According to ML-r2SCAN and HSE06, VBO4 in P21, no. 4 has a high-frequency dielectric constant of 2.90.

At the ML-r2SCAN+U level, Ba3B2O6 in C2/c shows a hole mass of 4.4 m0.